ML estimates for materials that may not exist (not simulated directly)

- Cr6C (space group Cmcm, orthorhombic), V_C migration, path: the easiest: ML-r2SCAN on a learned potential's paths diffusion barrier 2.36 eV
- cobalt indate (space group Fd-3m, cubic), Co-on-In antisite defect, in the growth that favours it most: ML-r2SCAN with HSE06 band edges (remark: further charges may be stable) formation energy for E_F in the middle of the band gap 0.53 eV